| formula | space group | method | interband ε2 (3 eV) |
|---|---|---|---|
| La3In2Si2C3 | I4/mmm | ML-r²SCAN | 10.9 |